| crystal | space group | system | functional | remark | result |
|---|---|---|---|---|---|
| monoclinic copper zinc gallium oxide (CuZnGaO₃) | Cc | - | ML-r2SCAN+rVV10 | - | estimated band-gap energy 0.3 eV |
| hexagonal Ti₁₂In₂Te₁₅As₉ | P6₃/mmc | - | ML-DFT (PBEsol) | - | bulk resistivity at room temperature 118 micro-ohm cm |
| monoclinic Ge₂O₄Se | P2 | - | ML-r2SCAN+rVV10 | - | E_form -1.5 eV atom⁻¹ |
| In0.875Ga0.125As0.4375Sb0.5625/In0.0625Al0.9375As0.1875Sb0.8125 on In0.625Al0.375Sb(001) | - | - | ML-HSE06 with spin–orbit coupling | this method failed a lab check | VBO (first layer − the second layer) 0.1 eV |
| tetragonal strontium indium bismuth oxide (Sr₂InBiO₆) | P4̄ | at a temperature of 300 K | ML-r2SCAN meta-GGA | - | κ_L (isotopically pure) 2.8 W/mK |
| amorphous SiO₂/HfO₂ stack with an oxide layer whose cations are 50% rubidium and 50% strontium at a combined areal density of 10.9×10¹⁴ cm⁻² | - | - | ML-r2SCAN meta-GGA | a learned potential made the glass; this method failed a lab check; the HfO2 is largely crystalline | V_t shift -1.77 V |
| TiAl3 | P21/m | - | ML-r2SCAN+rVV10 | - | bulk elastic modulus 112 GPa |
| orthorhombic intermetallic BaCu₄Ga₂ | Cmmm | - | ML-r2SCAN meta-GGA | - | bulk elastic modulus 68 GPa |
| junction between NaₓAg₁₋ₓSbO₃ (x = 0.5) and SrSnO₃, pseudomorphic on SrTiO₃(001) | - | - | an ML model of a dielectric-dependent hybrid with spin–orbit coupling | this method failed a lab check | VBO (first layer − the second layer) 1.3 eV |
| amorphous Bi16Te73Ga11 | - | - | ML-r2SCAN+rVV10 | a learned potential made the glass | mass density 5.9 g cm⁻³ |
| Ga(010) on NbB(010) (CrB structure) | - | - | ML-r2SCAN+rVV10 | this method failed a lab check | work of separation 3.5 J/m2 |
| tetragonal Ba₂Sr₁₀V₃Cu₆Au₂₁ | P4/mmm | - | ML-r2SCAN meta-GGA | - | bulk elastic modulus 63 GPa |
| Zn3MnVN4 | P-4 | - | ML-r2SCAN meta-GGA | - | E_form -0.4 eV atom⁻¹ |
| tetragonal hafnium nickel arsenide (HfNi₄As₄) | I4/mmm | - | ML-r2SCAN+rVV10 | - | plasma frequency 4.2 eV |
| 76.1HfO₂–11.4Y₂O₃–10.2MgO–2.3B₂O₃ glass (mol%) | - | - | ML-r2SCAN+rVV10 | a learned potential made the glass | mass density 8.1 g cm⁻³ |
| monoclinic intermetallic UIn₃RuRh₂ | Cm | - | ML-r2SCAN meta-GGA | - | E_form -0.4 eV atom⁻¹ |
| tetragonal magnesium beryllium sulfide (MgBeS₂) | I4̄2d | point defect Va_S | ML-r2SCAN with HSE06 band edges | further charges may be stable | trap level E_t − E_v (0/+1) 2.5 eV |
| orthorhombic MgBeSiSe₄ | P222₁ | - | ML-r2SCAN+rVV10, without spin-orbit coupling, averaged at 300 K, over all directions | - | mean hole effective mass m_h* 1.0 m_0 |
| film of NbGe₂(0001) on CdP₂(100) | - | - | ML-r2SCAN+rVV10 | this method failed a lab check | work of separation 1.3 J/m2 |
| monoclinic SrNdAlGeO₆ | C2/c | point defect Va_O[0], O-rich growth conditions | ML-r2SCAN meta-GGA | - | energy of formation 5.1 eV |
| Rh(111) on top of CaSnO₃(001) | - | - | ML-r2SCAN+rVV10 with HSE06 band edges | - | barrier height Φ_Bn 1.1 eV |
| CuPd(110) on AlF3(11−20) (rhombohedral trifluoride structure) | - | - | ML-r2SCAN+rVV10 with HSE06 band edges | - | barrier height Φ_Bn 1.9 eV |
| Mn2GeS4 | Pnma | - | ML-r2SCAN meta-GGA | - | optical permittivity ε_opt 6.6 |
| P₁₃Se₆₆S₂₁ glass | - | - | ML-r2SCAN+rVV10 | a learned potential made the glass | modulus of elasticity 12 GPa |